Estimates for ideal, clean interfaces

## P-62m NaO (10-10) with an Im-3m Cs (110) overlayer
ML-predicted r2SCAN+rVV10 results
remark: this method failed a lab check: work of separation
work of separation: 0.6 J/m²

## P42/mnm CrO2 (110) with a P63/mmc Zn (0001) overlayer
ML-predicted r2SCAN+rVV10 results
work of separation: 1.39 J/m²

## F-43m InP (111)A with a Fm-3m PbS (111) overlayer
ML-predicted r2SCAN+rVV10 results
work of separation: 0.69 J/m²

## Im-3m Na(100) on I4/m Hf5Te4(110)
ML-predicted r2SCAN+rVV10 results
work of separation: 0.5 J/m²

## P63/mmc CaIn2P2 (0001) with a Pm-3m VIr3 (111) overlayer
ML-predicted r2SCAN+rVV10 results
remark: this method failed a lab check: work of separation
work of separation: 2.72 J/m²

## Cmcm Ta3N5 (110) with a R-3 MnTiO3 (01-12) overlayer
ML-predicted r2SCAN+rVV10 results
work of separation: 1.66 J/m²

## R-3m RbTbSe2 (0001) with a P63/mmc Ti3AlC2 (0001) overlayer
ML-predicted r2SCAN+rVV10 results
remark: this method failed a lab check: work of separation
work of separation: 0.45 J/m²

## I4/mcm Ba3SiO5 (001) with a Fd-3m LaNi2 (100) overlayer
ML-predicted r2SCAN+rVV10 results
remark: this method failed a lab check: work of separation
work of separation: 1.5 J/m²

## Immm LiC (011) with a Pm-3n Nb3Au (100) overlayer
ML-predicted r2SCAN+rVV10 results
remark: this method failed a lab check: work of separation
work of separation: 1.88 J/m²

## Ga (010) on a HfSiO4 (101) substrate
ML-predicted r2SCAN+rVV10 results
remark: this method failed a lab check: a work of adhesion's change between two substrates
work of separation: 1.09 J/m²

## Fm-3m Co2MnSn (111) with a P63/mmc Hf3Al3C5 (0001) overlayer
ML-predicted r2SCAN+rVV10 results
work of separation: 3.97 J/m²

## Ca(111) on NaCl(110) (rock salt structure)
ML-predicted r2SCAN+rVV10 results
remark: this method failed a lab check: a work of adhesion's change between two substrates
work of separation: 0.51 J/m²

## Re(0001) on Y2SiO5(−111) (X2 oxyorthosilicate structure)
ML-predicted r2SCAN+rVV10 results
remark: this method failed a lab check: a work of adhesion's change between two substrates
work of separation: 1.23 J/m²

## W(110) on Ta-ended Ta2N(10−11) (ε-Fe2N structure)
ML-predicted r2SCAN+rVV10 results
remark: this method has passed no lab check, and failed one on pairs that react
work of separation: 5.07 J/m²

## Fm-3m NdSb(100) on Fm-3m RbH(100)
ML-predicted r2SCAN+rVV10 results
remark: this method failed a lab check: work of separation
work of separation: 0.53 J/m²

## Pnma SnS (100) with a P6/mmm TiB2 (10-11) overlayer
ML-predicted r2SCAN+rVV10 results
remark: this method failed a lab check: work of separation
work of separation: 1.33 J/m²

## F-43m CdTe (100) with a Pm-3m TmIn3 (100) overlayer
ML-predicted r2SCAN+rVV10 results
remark: this method failed a lab check: work of separation
work of separation: 1.18 J/m²

## Fd-3m SrPd2 (111) with a P-3m1 PdTe2 (0001) overlayer
ML-predicted r2SCAN+rVV10 results
work of separation: 1.71 J/m²

## Fd-3m LaPt2(111) on I4/mcm Mo5Si3(110)
ML-predicted r2SCAN+rVV10 results
work of separation: 3.06 J/m²

## Na (110) on an Y2SiO5 (001) substrate
ML-predicted r2SCAN+rVV10 results
remark: this method failed a lab check: a work of adhesion's change between two substrates
work of separation: 0.72 J/m²

## P4/mbm Mo3B2 (110) with a P-62m Pd2Si (0001) overlayer
ML-predicted r2SCAN+rVV10 results
work of separation: 4 J/m²

## I4/mmm Tb2O2Te (101) with a Cmcm SrSn (001) overlayer
ML-predicted r2SCAN+rVV10 results
remark: this method failed a lab check: work of separation
work of separation: 0.86 J/m²

## Pm-3m Ti3AlN(100) on P41212 SiO2(100)
ML-predicted r2SCAN+rVV10 results
remark: this method failed a lab check: work of separation
work of separation: 2.5 J/m²

## P4/mbm Mo3B2(100) on P42/mnm RuO2(100)
ML-predicted r2SCAN+rVV10 results
work of separation: 4.09 J/m²